the Sr2InBiN (212) surface [P4/mmm] was studied in ML-DFT (r2SCAN), where its work function equals 2.94 eV.

the β-Ga1.5Al0.5O3–β-Al0.25In0.25Ga1.5O3 heterointerface on β-Al0.5In0.25Ga1.25O3(010) was studied in an ML model of a dielectric-dependent hybrid + SOC (remark: this method failed a lab check), where its conduction band offset (β-Al0.25In0.25Ga1.5O3 relative to β-Al0.5Ga1.5O3) equals -0.46 eV.

Substitutional copper on the arsenic site in Ba3Al3As5 [R-3c] was studied in ML-hybrid DFT (HSE06) (remark: further charges may be stable), where its trap level Et − Ev (0/1-) equals 0.97 eV.

Within ML-r²SCAN+rVV10 with HSE06 band edges, a V2AlC (0001) (P6_3/mmc) contact to CaWO4 (112) (I4_1/a) (remark: this method failed a lab check) is found to have an electron injection barrier of 0.79 eV.

Within ML-hybrid DFT (HSE06), Ba3MgSn3 [C2/m] is found to have a predicted band gap Eg of 0.00 eV.

Within ML-r²SCAN+rVV10 with HSE06 band edges, an Au (110) (Fm-3m) contact to As2S3 (010) (P2_1/c) (remark: this method failed a lab check) is found to have an electron injection barrier of 1.03 eV.

Within ML-r²SCAN+rVV10 with HSE06 band edges, CoSi2 (111)/1L WSSe (Se side down) (remark: this method failed a lab check) is found to have an electron injection barrier of 1.68 eV.

Within an ML model of the study of adsorption in HSE06 (starting from r²SCAN's structures), the Ni2MnGa (112) surface [I4/mmm] is found to have a CO adsorption energy (HSE06) of -1.63 eV.